Q: What does ML-r2SCAN give for monoclinic Ag₂Cd₂Zn₃ (C2/m, #12)?
A: The real dielectric function ε_1(633 nm) is -22.7.

Task: estimate the ML-r2SCAN result for monoclinic Au₂MnNa₄S₇ (C2, #5).
Answer: highest phonon frequency ω_max 386 1/cm